Machine-learning estimates, not calculations

Task: estimate the estimated r²SCAN result for diffusion of the Ti_Si-V_Si complex in diamond-cubic silicon (doubly positive).
Answer: migration barrier 1.87 eV

Q: What does ML-estimated r²SCAN give for Re diffusing interstitially in hexagonal lanthanum(III) oxide (singly positive)?
A: The migration barrier is 1.57 eV.

Q: What does estimated HSE06 give for a Cd–vacancy defect pair (Cd_Al–V_As) in zinc-blende aluminum arsenide (remark: shallow levels aren't counted)?
A: The trap level E_t − E_v (0/−) is 1.66 eV.

Task: estimate the surrogate HSE06 result for a Bi–N defect pair (Bi_Ge–N_Ge) in alpha-germanium.
Answer: E_bind ((Bi_Ge–N_Ge)⁰ formed from Bi_Ge⁺ + N_Ge⁻, positive if bound) 1.32 eV

Task: estimate the ML-estimated HSE06 result for a Na–Y defect pair (Na_Hf–Y_Hf) in monoclinic hafnium dioxide (remark: shallow levels aren't counted).
Answer: trap level E_t − E_v (−/2−) 1.17 eV

Task: estimate the ML-predicted HSE06 result for Zr on Zn's site next to a vacancy of Zn in zinc-blende ZnSe [F-43m] (remark: shallow levels aren't counted).
Answer: trap level E_t − E_v (+/0) 0.11 eV

Q: What does ML-HSE06 give for Zr on C's site next to interstitial N in 3C-SiC [F-43m]?
A: The E_bind (neutral pair from neutral constituents, positive if bound) is 1.1 eV.

Q: What does surrogate HSE06 give for an As–Ga defect pair (As_O–Ga_Zn) in wurtzite zinc(II) oxide [P63mc]?
A: The E_bind ((As_O–Ga_Zn)⁰ formed from As_O⁻ + Ga_Zn⁺, positive if bound) is 0.9 eV.

Q: What does ML-HSE06 give for N on O's site next to Sn on Ge's site in alpha-quartz GeO2 [P3121]?
A: The E_bind ((N_O–Sn_Ge)²⁺ formed from N_O²⁺ + Sn_Ge⁰, positive if bound) is 0.35 eV.

Task: estimate the ML-HSE06 result for Fe on Zr's site next to interstitial F in HfZrO4 [Pc] (an ordered alloy) (remark: shallow levels aren't counted).
Answer: trap level E_t − E_v (+/0) 0.83 eV

Task: estimate the estimated HSE06 result for a Nb–Cu defect pair (Nb_W–Cu_i) in 2H-tungsten diselenide [P63/mmc].
Answer: E_bind ((Nb_W–Cu_i)⁰ formed from Nb_W⁻ + Cu_i⁺, positive if bound) 0.49 eV

Task: estimate the ML-HSE06 result for Ca on Al's site next to Cd on Al's site in alpha-Al2O3 [R-3c] (remark: shallow levels aren't counted).
Answer: trap level E_t − E_v (2+/+) 0.25 eV

Task: estimate the ML-estimated r²SCAN result for vanadium diffusing interstitially in ordered zinc-blende Si0.5Ge0.5 (singly negative).
Answer: migration barrier 1.2 eV

Q: What does surrogate HSE06 give for a Ge–Li defect pair (Ge_Ga–Li_Zn) in IGZO [P2/m] (an ordered alloy)?
A: The E_bind (neutral pair from neutral constituents, positive if bound) is 2.82 eV.

Q: What does surrogate HSE06 give for a Ge–P defect pair (Ge_Mo–P_S) in molybdenite (molybdenum(IV) sulfide) [P63/mmc]?
A: The E_bind (neutral pair from neutral constituents, positive if bound) is 0.39 eV.

Task: estimate the ML-estimated r²SCAN result for Sn diffusing interstitially in rhombohedral lanthanum aluminum oxide (net charge 0).
Answer: migration barrier 1.02 eV

Task: estimate the ML-estimated r²SCAN result for diffusion of the Ca_Cd-V_Cd complex in zinc-blende cadmium telluride (doubly negative).
Answer: migration barrier 1.24 eV

Q: What does surrogate HSE06 give for F on O's site next to interstitial Li in monoclinic ZrO2 [P21/c] (remark: shallow levels aren't counted)?
A: The trap depth E_c − E_t (+/0) is 0.4 eV.

Task: estimate the ML-r²SCAN result for vanadium diffusing interstitially in garnet Y3Al5O12 (triply positive).
Answer: migration barrier 1.12 eV

Q: What does ML-predicted r²SCAN give for Pd diffusing interstitially in zinc-blende ZnS (singly positive)?
A: The migration barrier is 0.35 eV.

Task: estimate the surrogate HSE06 result for a Cd–Se defect pair (Cd_B–Se_N) in c-boron nitride.
Answer: E_bind ((Cd_B–Se_N)²⁺ formed from Cd_B⁺ + Se_N⁺, positive if bound) 0.22 eV

Task: estimate the ML-predicted r²SCAN result for Cd diffusing interstitially in diamond-cubic carbon (doubly positive).
Answer: migration barrier 2.26 eV

Q: What does ML-HSE06 give for Cu on Mg's site next to Te on O's site in MgO [Fm-3m] (remark: shallow levels aren't counted)?
A: The trap level E_t − E_v (+/0) is 1.81 eV.

Task: estimate the ML-estimated HSE06 result for a Sr–Y defect pair (Sr_In–Y_In) in zinc-blende indium(III) phosphide [F-43m].
Answer: E_bind (E_F at midgap, positive if bound) -0.03 eV

Q: What does ML-predicted HSE06 give for a vacancy–Cu defect pair (V_O–Cu_i) in α-quartz silicon dioxide?
A: The E_bind ((V_O–Cu_i)⁺ formed from V_O⁰ + Cu_i⁺, positive if bound) is 0.85 eV.

Task: estimate the ML-estimated r²SCAN result for Bi diffusing interstitially in wurtzite gallium(III) nitride (singly positive).
Answer: migration barrier 1.38 eV

Q: What does ML-estimated HSE06 give for a C–Be defect pair (C_N–Be_i) in β-silicon nitride (remark: shallow levels aren't counted)?
A: The trap depth E_c − E_t (+/−) is 1.38 eV.

Q: What does ML-HSE06 give for an In–In defect pair (In_Cu–In_Cu) in dicopper oxide [Pn-3m]?
A: The E_bind (neutral pair from neutral constituents, positive if bound) is 0.09 eV.

Q: What does ML-estimated HSE06 give for an Al–Fe defect pair (Al_In–Fe_In) in bixbyite indium sesquioxide [Ia-3] (remark: shallow levels aren't counted)?
A: The trap level E_t − E_v (+/0) is 0.64 eV.

Task: estimate the ML-predicted r²SCAN result for Cd diffusing interstitially in rutile stannic oxide (doubly positive).
Answer: migration barrier 0.18 eV

Q: What does surrogate HSE06 give for a Na–W defect pair (Na_Al–W_Al) in 2H-aluminum nitride (remark: shallow levels aren't counted)?
A: The trap level E_t − E_v (−/2−) is 4.9 eV.

Q: What does ML-estimated HSE06 give for a F–Ga defect pair (F_Sb–Ga_i) in zinc-blende gallium antimonide (remark: shallow levels aren't counted)?
A: The trap depth E_c − E_t (+/−) is 0.14 eV.